Machine-learning estimates, not calculations

Formula & Functional & Remark & Work of separation (WoS) [J m-2] \\
\hline
PdCoO$_2$(01$\bar{1}$2) on top of RbHoSe$_2$(0001) & surrogate r²SCAN+rVV10 & this method failed a lab check: work of separation & 0.4 \\